Estimates, from a fitted model

# ML-estimated Hill shear modulus [GPa]; ML-estimated formation enthalpy per atom [eV/atom]
MnDy2O4 is 60 -3.4
AlLu6SiC4 is 79 -0.69
Ca0.9Sr0.1H2O2 is 20.6 -2.0
In3Na8RbAs6 is 16.5 -0.54
MgSiBSbAs2 is 37.9 -0.18
PtCoNb is 108 -0.42
orthorhombic AlBRe (Cmcm) is 164 -0.42
Fm-3m Mg1.2Be0.8Si0.44Sn0.55Bi0.01 is 48.8 -0.13
AuNbZrC is 76 -0.67
MgNi0.92Ag1.08Sb is 30.3 -0.25
Er6Hf2Zr6Cd3O28 is 80 -3.5
Cu8Eu3Ge4 is 36.2 -0.39
Al0.8Co5.8144Ir0.5056W0.88 is 117 -0.13
CdBa2Rb6Cl12 is 8.7 -2.3
Ho2.2Lu0.8O5 is 69 -3.9
H3IN5 is 5.4 0.26
CrGe2 is 85 -0.04
V3AlO9 is 32.9 -2.5
HgNi3 is 49.2 0.04
P2PbN2O3 is 42.4 -1.5
Si0.81Ge0.19 is 62 -0.06
Zr3P2 is 70 -1.4
Ta1.8Ti0.2C3 is 199 -0.49
Rh2Mg is 52 -0.26